A fitted model's guesses for real and hypothetical materials:

Calculations on the hydrogen vacancy (VH) in triclinic In(TeO3)(OH) (space group P-1) with ML-HSE06 (remark: further charges may be stable) yield a charge-state transition level (+1/0) referenced to the VBM of 1.1 eV.